Estimates, from a fitted model

# ML-estimated indentation hardness [GPa]; ML-estimated bulk modulus B [gigapascals]; ML-estimated formation enthalpy [eV atom⁻¹]; ML-estimated volume per atom [Å³]
Re₃Ge₅.₉Ga₁.₁: 7.3 180 -0.11 15.4
Cu₂SnAs₂S₆: 1.55 35 -0.32 21
C₀.₉₆Pt₀.₀₄: 31.5 130 0.14 9.4
Y₂.₉₉Nd₀.₀₁Ga₅O₁₂: 14.9 180 -2.94 11.6
Rh₃P: 6.0 240 -0.55 13.3
CrTbB₄: 24.6 210 -0.69 9.9
MoHfC2 (P-6m2): 17.6 290 -0.64 11.2
PtCoCdMn: 3.42 140 -0.25 14.9
Ir₁.₇₃Rh₂.₂₇: 1.43 310 -0.01 13.9
Cr₂YbC (P6₃/mmc): 7.5 130 -0.25 13.2
Zn2Er: 3.17 72 -0.44 19.7
Ag2O0.2Te0.8: 0.55 61 -0.14 21
Ce₀.₄₅Nd₀.₅₅O₁.₈: 7.8 160 -3.76 14.4
TaNdS₄: 2.71 77 -1.64 22
PtCrTiMnZrN₅: 11.1 210 -0.97 10.6
Sm₂AsRhS₇: 3.47 66 -1.28 21
PdBa₄O₆: 5.8 90 -2.38 17.3
AgLuSe3Sr: 1.71 52 -1.65 25
LaErTe3: 1.77 51 -1.66 32
Al₂Cd₃Ge₆S₁₈: 3.02 36 -0.70 23
CeMn₃Si: 6.3 90 -0.44 16.8
P0.0816Ti0.9384S2: 1.76 45 -1.37 19.4
Ir₀.₁Rh₀.₉: 1.20 280 0.01 13.8
WMoNbHfTiC₅: 23.8 290 -0.62 11.0